Cu3Au(111) on a fluorite-structured SrF2(110) substrate was studied in ML-r²SCAN+rVV10 with HSE06 band edges, where its electron barrier equals 4.25 eV.